# Predictions of a model fitted to DFT for real and hypothetical materials (not calculations)

formula & method & remark & n-type Schottky barrier [eV] \\
\hline
NiSb$_{2}$/6H-SiC(0001) stack & ML-r²SCAN with HSE06 band edges & this method failed a lab check & 1.11 \\
WN/Ge(100) stack & ML-r²SCAN with HSE06 band edges & this method failed a lab check & 0.48 \\
HfMo$_{2}$/AlGaN$_{2}$(000-1) stack & ML-r²SCAN with HSE06 band edges & this method failed a lab check & 1.20 \\
NbB$_{2}$/AlGaN$_{2}$(0001) stack & ML-r²SCAN with HSE06 band edges & this method failed a lab check & 2.62 \\
ZrOs2 on c-BN(001) & ML-r²SCAN with HSE06 band edges & this method failed a lab check & 3.61 \\
RhPb/BP(001) stack & ML-r²SCAN with HSE06 band edges & this method failed a lab check & 1.36 \\
NbSn$_{2}$/β-Ga$_{2}$O$_{3}$(010) stack & ML-r²SCAN with HSE06 band edges & this method failed a lab check & 0.47 \\
ZrB$_{2}$/4H-SiC(000-1) stack & ML-r²SCAN with HSE06 band edges & this method failed a lab check & 0.40 \\
MgGa2 on diamond(110) & ML-r²SCAN with HSE06 band edges & this method failed a lab check & 4.27 \\
AuCu/InGaAs$_{2}$(001) stack & ML-r²SCAN with HSE06 band edges & this method failed a lab check & 0.05 \\
Ni$_{3}$Si/GaN(10-10) stack & ML-r²SCAN with HSE06 band edges & this method failed a lab check & 1.11 \\
WB$_{2}$/c-BN(110) stack & ML-r²SCAN with HSE06 band edges & this method failed a lab check & 2.92 \\
MoSi$_{2}$/c-BN(001) stack & ML-r²SCAN with HSE06 band edges & this method failed a lab check & 3.02 \\
Hf$_{2}$Si/AlN(0001) stack & ML-r²SCAN with HSE06 band edges & this method failed a lab check & 2.48 \\
Ni$_{2}$B/ZnS(001) stack & ML-r²SCAN with HSE06 band edges & this method failed a lab check & 1.35 \\
AuIn$_{2}$/4H-SiC(000-1) stack & ML-r²SCAN with HSE06 band edges & this method failed a lab check & 2.32 \\
Ti3Pt5 on Si(001), with segregated In & ML-r²SCAN with HSE06 band edges & this method failed a lab check & 0.58 \\
YZn$_{12}$/GaN(0001) stack & ML-r²SCAN with HSE06 band edges & this method failed a lab check & 1.20 \\
RhSn2 on diamond(110) & ML-r²SCAN with HSE06 band edges & this method failed a lab check & 4.16 \\
YS on CdSe(10-10) & ML-r²SCAN with HSE06 band edges & this method failed a lab check & -0.21 \\
Be$_{2}$Fe/SiGe(110) stack & ML-r²SCAN with HSE06 band edges & this method failed a lab check & 0.57 \\
Au$_{3}$In/Ge(100) stack & ML-r²SCAN with HSE06 band edges & this method failed a lab check & 0.68 \\
LaH2 on CdS(0001) & ML-r²SCAN with HSE06 band edges & this method failed a lab check & -0.38 \\
ScSn$_{2}$/4H-SiC(000-1) stack & ML-r²SCAN with HSE06 band edges & this method failed a lab check & 1.46 \\
PtGe$_{2}$/AlN(10-10) stack & ML-r²SCAN with HSE06 band edges & this method failed a lab check & 2.78 \\
RhSn$_{2}$/InAlAs$_{2}$(001) stack & ML-r²SCAN with HSE06 band edges & this method failed a lab check & 0.61 \\
MoB/Si(111) stack & ML-r²SCAN with HSE06 band edges & this method failed a lab check & 0.59 \\
CuS/diamond(111) stack & ML-r²SCAN with HSE06 band edges & this method failed a lab check & 3.98 \\
Ca5Ge3 on Si(001), with segregated Ca & ML-r²SCAN with HSE06 band edges & this method failed a lab check & 0.39 \\
TaNi$_{2}$Ga/6H-SiC(000-1) stack & ML-r²SCAN with HSE06 band edges & this method failed a lab check & 1.11 \\
RuGa/Si(111) stack, with Ge segregation & ML-r²SCAN with HSE06 band edges & this method failed a lab check & 0.64 \\
CoSi$_{2}$/β-Ga$_{2}$O$_{3}$(010) stack & ML-r²SCAN with HSE06 band edges & this method failed a lab check & 0.39 \\